These calculated values have been blurred a little, so none is exact

With approximate r2SCAN meta-GGA, we obtain for Ru migration by the vacancy mechanism in ZrN (Fm-3m) (rock-salt, on Zr's site, paired with a vacancy of Zr) (remark: The lowest form has the vacancy as far from the guest as the definition allows, so they may repel, and be kept together only by the definition) a migration barrier (in all three dimensions) of 3.14 eV.
Calculations on Se on Si's site next to interstitial Si in diamond cubic Si (Fd-3m) with approximate HSE06 hybrid DFT (remark: Se_Si–Si_i(0) has rearranged away from the named sites) yield a binding energy (positive if they attract) (between neutral defects) of 2.99 eV.
With approximate HSE06 hybrid DFT, we obtain for the Ca–Si complex (CaHf–SiHf) in monoclinic HfO2 (remark: some electrons of Ca_Hf–Si_Hf(-3) may be the host's own) a transition level above valence band (-2/-3) of 5.52 eV.
Calculations on the P–Sc complex (PC–ScSi) in 4H-SiC (P6_3mc) with approximate HSE06 hybrid DFT yield a binding energy (positive if they attract) (P_C(+1) + Sc_Si(-1) → P_C–Sc_Si(0)) of 0.38 eV.
With approximate HSE06 hybrid DFT, we obtain for the Ga–Y complex (GaAl–YAl) in α-Al2O3 a binding energy (positive if they attract) (Ga_Al(0) + Y_Al(+1) → Ga_Al–Y_Al(+1)) of 0.01 eV.
Calculations on the Ti–vacancy complex (TiSi–VSi) in beta-Si3N4 (P6_3/m) with approximate HSE06 hybrid DFT (remark: Ti_Si–v_Si(0) can rearrange into a lower defect; the host may rearrange around Ti_Si–v_Si(0); Ti_Si–v_Si can rearrange into a lower defect; v_Si can rearrange into a lower defect) yield a binding energy (positive if they attract) (between neutral defects) of 1.29 eV.
Calculations on Zn on Ga's site next to interstitial Li in β-Ga2O3 (C2/m) with approximate HSE06 hybrid DFT yield a transition level above valence band (+1/0) of 0.51 eV.
With approximate HSE06 hybrid DFT, we obtain for the Mg–N complex (MgZr–NO) in monoclinic ZrO2 (remark: Mg_Zr–N_O(+5) has rearranged away from the named sites; Mg_Zr–N_O(+5) may not be converged; the host may rearrange around Mg_Zr(+2)) a binding energy (positive if they attract) (Fermi level at the host's own trapped hole's level) of 2.28 eV.
Calculations on the Mg–O complex (MgB–ON) in hexagonal BN with approximate HSE06 hybrid DFT yield a transition level above valence band (+1/0) of 1.02 eV.
Calculations on the Li–N complex (LiMg–NO) in rock-salt MgO with approximate HSE06 hybrid DFT yield a transition level above valence band (-1/-2) of 3.5 eV.
With approximate HSE06 hybrid DFT, we obtain for the Si–Si complex (SiAs–SiGa) in zinc-blende GaAs a binding energy (positive if they attract) (Si_As(-1) + Si_Ga(+1) → Si_As–Si_Ga(0)) of 0.28 eV.
With approximate HSE06 hybrid DFT, we obtain for Si on Al's site next to a vacancy of La in rhombohedral LaAlO3 (R-3c) (remark: at or just beyond a band edge in HSE06) a transition level above valence band (-2/-4) of 5.83 eV.